1. Ag4HgGe2S7 (Cc), Al_Ge defect: ML-r2SCAN with HSE06 band edges (remark: further charges may be stable) (+/0) level relative to the valence band maximum 0.06 eV
2. Ta2Te3(10-11) (R-3): ML-DFT (r2SCAN) surface energy γ 0.29 J m⁻²